Machine-learning estimates, not calculations

crystal & theory & remark & work of interfacial separation [J m⁻²] \\
\hline
I4/mmm In(001) on R-3m Ba3As2O8(01-12) & estimated r2SCAN+rVV10 & this method failed a lab check: work of separation & 0.56 \\
Pm-3n Nb3Au(100) on P21/m ZrTe3(001) & estimated r2SCAN+rVV10 & - & 2.22 \\
orthorhombic MoP2(010) on an orthorhombic KO(110) substrate & estimated r2SCAN+rVV10 & this method failed a lab check: work of separation & 0.9 \\
trigonal Zr5Te6(11-20) on an orthorhombic InOF(011) substrate & estimated r2SCAN+rVV10 & this method failed a lab check: work of separation & 1.83 \\
monoclinic TaSe3(10-2) on a trigonal Ti2O(01-11) substrate & estimated r2SCAN+rVV10 & - & 1.89 \\
Pnma TiB(210) on P4/mmm NbRu(110) & estimated r2SCAN+rVV10 & - & 4.79 \\
hcp Er(10-11) on a cubic ZrO2(111) substrate & estimated r2SCAN+rVV10 & this method failed a lab check: work of separation & 2.23 \\
CrB-type TaB(010) on a cubic NiAl(110) substrate & estimated r2SCAN+rVV10 & - & 4.34 \\
C2/c CaGa4O7(100) on Fm-3m Ar(111) & estimated r2SCAN+rVV10 & - & 0.16 \\
δ-NbN(100) on a trigonal SrMg2As2(0001) substrate & estimated r2SCAN+rVV10 & this method failed a lab check: work of separation & 1.13 \\
P4/mmm TiAl(101) on Cmcm LaRh(001) & estimated r2SCAN+rVV10 & - & 2.61 \\
1T'-MoTe2(001) on a tetragonal BaAu2O4(112) substrate & estimated r2SCAN+rVV10 & this method failed a lab check: work of separation & 1.07 \\
Fm-3m ZrB12(110) on Pnma YAlO3(001) & estimated r2SCAN+rVV10 & this method failed a lab check: work of separation & 2.54 \\
cubic AuZn(110) on a stannite Cu2CdGeTe4(110) substrate & estimated r2SCAN+rVV10 & this method failed a lab check: work of separation & 0.95 \\
orthorhombic YCuS2(001) on an orthorhombic Rb2Se3(110) substrate & estimated r2SCAN+rVV10 & - & 0.4 \\
cubic BaSnO3(110) on a cubic TiPtGe(100) substrate & estimated r2SCAN+rVV10 & - & 2.53 \\